Within ML-DFT-r2SCAN, Ti5Sn3 on a H-terminated diamond(110) substrate is found to have an interfacial energy γ of 0.35 J/m2.
monoclinic Sr2MgPd4Bi3 [C2, #5] was studied in ML-r2SCAN+rVV10, where its Drude plasma energy ħΩ_p equals 3.28 eV.
Within ML-HSE06 with spin–orbit coupling, Al0.6875Ga0.3125P0.625Sb0.375/Al0.0625Ga0.9375As0.75P0.25, strained to GaAs (110) (remark: this method failed a lab check) is found to have a conduction-band edge of Al0.0625Ga0.9375As0.75P0.25 above that of Al0.6875Ga0.3125P0.625Sb0.375 of 0.10 eV.
LiGdAg2B2S6 [P-1] was studied in ML-DFT-r2SCAN (remark: without LO-TO splitting), where its highest optical phonon frequency at Γ equals 852 cm⁻¹.
Fe85Hf8W7 glass (at.%) was studied in ML-DFT-r2SCAN (remark: a learned potential made the glass), where its mass density (ρ) equals 9.58 g/cm³.
A (11-20) slab of rhombohedral MgZrZn17 [R3m, #160] was studied in ML-RPBE, where its ΔE_ads(OOH) at the RPBE level equals 2.54 eV.
Y2O3–Sc2O3–Al2O3–SiO2 glass (33.6 mol% Y2O3, 23.3 mol% Sc2O3, 15.5 mol% Al2O3, 27.6 mol% SiO2) was studied in an ML model of a learned potential, where its mass density (ρ) equals 4.07 g/cm³.
Ga(010) in contact with TiC(110) was studied in ML-r2SCAN+rVV10 (remark: this method failed a lab check), where its work of separation equals 3.23 J/m2.
Within ML-DFT-r2SCAN, monoclinic Nd4Lu2ScInO12 [P21, #4] is found to have a static dielectric constant of 21.3.
A (103) slab of tetragonal BaCo2As2 [I4/mmm, #139] was studied in ML-DFT-r2SCAN, where its workfunction equals 3.51 eV.
Within ML-DFT-r2SCAN, BeCN2 [I-4m2] is found to have an electron effective mass m* of 0.74 m_e.
Within ML-r2SCAN+rVV10 with HSE06 band edges, P63/m Ca5P3O12F(0001) on I4/mmm Li2CN2(101) is found to have a valence-band edge of Ca5P3O12F above that of Li2CN2 of -2.05 eV.